formula; symmetry; case; functional; workfunction [eV]
Mg4Pt2Ag3; #12; (20-1) face; ML-r2SCAN+rVV10; 4.0